A fitted model's guesses for materials that may not exist:

- Ga4V2O11 in P21/c, neutral O vacancy, O-rich: ML-r2SCAN+U E_f 3.6 eV
- NbAl3Ge2Mo2O14 in P-1, neutral Nb vacancy, Nb-rich: ML-r2SCAN+U E_f 8.7 eV
- HfWC₂ in Pnma, v_C⁰, μ_C at the C-rich limit: ML-r2SCAN E_f 0.5 eV
- AgMn₂InS₄ in I4̄2m, v_In⁰, μ_In at the In-rich limit: ML-r2SCAN+rVV10 E_f 4.6 eV